Crystal & Symmetry & System & Theory & Result \\
\hline
monoclinic Ir$_2$Cr(2 0 $\bar{1}$) slab & Cm, monoclinic & - & ML-RPBE & E$_{ads}$ of COOH (RPBE) -1.07 eV \\
hexagonal PbIr$_6$In$_3$(11$\bar{2}$0) slab & P$\bar{6}$, hexagonal & - & ML-r²SCAN & E$_{ads}$(F) from r2SCAN -0.44 eV \\
orthorhombic In$_6$PdCo(1 1 0) slab & Cmmm, orthorhombic & - & ML-RPBE & adsorption energy of atomic chlorine at the GGA-RPBE level -0.84 eV \\
Ti16Co13 & I-43m & (110) surface & ML-BEEF-vdW, on RPBE's structures & E$_{ads}$ of CO (BEEF-vdW) -2.66 eV \\
cubic AuLaBa$_2$O$_6$(1 1 0) slab & Fm$\bar{3}$m, cubic & - & ML-RPBE & adsorption energy of atomic hydrogen at the GGA-RPBE level -1.75 eV \\
tetragonal CO$_2$(1 0 0) slab & P4$_2$/mnm, tetragonal & - & ML-r²SCAN & E$_{ads}$(Cl) from r2SCAN 1.52 eV \\
rhombohedral TaLiB$_3$(0001) slab & R$\bar{3}$m, rhombohedral & - & ML-r²SCAN & E$_{ads}$ of NH$_3$ (r2SCAN) -0.74 eV \\
tetragonal MnNbLaGe$_2$(3 1 0) slab & I$\bar{4}$m2, tetragonal & - & ML-RPBE & adsorption energy of atomic sulfur at the GGA-RPBE level -2.50 eV \\
tetragonal SrB$_2$C(0 0 1) slab & P4$_2$/mbc, tetragonal & - & ML-RPBE & E$_{ads}$ of OH (RPBE) -1.79 eV \\
tetragonal Si$_2$BAs(1 0 0) slab & P$\bar{4}$2c, tetragonal & - & ML-RPBE & adsorption energy of atomic oxygen at the GGA-RPBE level -1.20 eV \\
tetragonal PdCaSi$_3$(1 0 0) slab & I4mm, tetragonal & - & ML-r²SCAN & E$_{ads}$ of NH$_3$ (r2SCAN) -0.89 eV \\
orthorhombic SnLa$_2$S$_5$(2 1 0) slab & Pbam, orthorhombic & - & ML-r²SCAN & E$_{ads}$ of OH (r2SCAN) -0.01 eV \\
BaGd2ZrO6 & P-1 & (110) surface & ML-RPBE & adsorption energy of atomic hydrogen at the GGA-RPBE level 0.83 eV \\
orthorhombic Ir$_{13}$Be$_3$(1 1 1) slab & Amm2, orthorhombic & - & ML-RPBE & adsorption energy of atomic hydrogen at the GGA-RPBE level -0.46 eV \\
triclinic C$_7$H$_7$ClO$_4$(2 $\bar{1}$ 1) slab & P$\bar{1}$, triclinic & - & ML-r²SCAN & E$_{ads}$(F) from r2SCAN 0.55 eV \\
rhombohedral GaSc$_3$O$_6$(21$\bar{3}$1) slab & R$\bar{3}$, rhombohedral & - & an ML model of the study of adsorption in HSE06 (starting from r2SCAN's structures) & hybrid-DFT (HSE06) adsorption energy for *O 2.03 eV \\
Mg4In3 & P63/m & (11-22) surface & an ML model of the study of adsorption in HSE06+D4 (starting from r2SCAN's structures) & O adsorption energy (HSE06+D4) -1.71 eV \\
tetragonal AlZnPd$_2$(1 1 2) slab & I4/mmm, tetragonal & - & ML-RPBE & adsorption energy of atomic carbon at the GGA-RPBE level 3.87 eV \\
orthorhombic CuPd(0 0 1) slab & Pmmn, orthorhombic & - & an ML model of the study of adsorption in HSE06+D4 (starting from r2SCAN's structures) & H adsorption energy (HSE06+D4) -0.66 eV \\
Fe3Rh3Si2 & P-1 & (10-1) surface & an ML model of the study of adsorption in HSE06+D4 (starting from r2SCAN+rVV10's structures) & H adsorption energy (HSE06+D4) -0.71 eV \\
cubic Co$_{25}$Nb$_7$Mn$_3$Ti(1 1 1) slab & Pm$\bar{3}$m, cubic & - & ML-RPBE & E$_{ads}$ of OH (RPBE) -1.02 eV \\
tetragonal Al$_6$Ga$_2$Fe(1 0 3) slab & I4/mmm, tetragonal & - & ML-RPBE & adsorption energy of atomic carbon at the GGA-RPBE level 2.60 eV \\
tetragonal Fe$_3$ZnPt$_4$La$_2$(1 1 2) slab & P$\bar{4}$m2, tetragonal & - & ML-RPBE & adsorption energy of atomic hydrogen at the GGA-RPBE level -0.41 eV \\
orthorhombic Sn$_2$Al$_{10}$O$_{19}$(0 1 0) slab & Cmc2$_1$, orthorhombic & - & ML-RPBE & adsorption energy of atomic nitrogen at the GGA-RPBE level 1.96 eV \\
hexagonal AlCo$_3$Ta$_2$(11$\bar{2}$0) slab & P6$_3$/mmc, hexagonal & - & ML-r²SCAN & E$_{ads}$ of H$_2$O (r2SCAN) -0.96 eV \\
hexagonal ReNbSi(30$\bar{3}$2) slab & P$\bar{6}$2m, hexagonal & - & ML-RPBE & adsorption energy of atomic chlorine at the GGA-RPBE level -1.76 eV \\
monoclinic Al$_5$Co$_2$Zr$_4$(2 2 $\bar{1}$) slab & P2/m, monoclinic & - & ML-RPBE & adsorption energy of atomic nitrogen at the GGA-RPBE level -1.62 eV \\
rhombohedral Sn$_3$Au$_2$Mn(11$\bar{2}$0) slab & R$\bar{3}$c, rhombohedral & - & ML-RPBE & E$_{ads}$ of CO (RPBE) -0.55 eV \\
cubic Au$_7$Zn(1 1 1) slab & Fm$\bar{3}$m, cubic & - & ML-RPBE & E$_{ads}$ of OH (RPBE) 0.71 eV \\
Hf3CuVSe2 & C2/m & (001) surface & ML-RPBE & E$_{ads}$ of OH (RPBE) -1.48 eV \\
orthorhombic Cu$_3$Se$_2$(1 1 0) slab & Cmcm, orthorhombic & - & ML-r²SCAN & E$_{ads}$(H) from r2SCAN 0.12 eV \\
tetragonal RuCo$_2$BaO$_5$(0 0 1) slab & P4/mmm, tetragonal & - & an ML model of the study of adsorption in HSE06+D4 (starting from r2SCAN's structures) & E$_{ads}$ of H$_2$O (HSE06+D4) -0.88 eV \\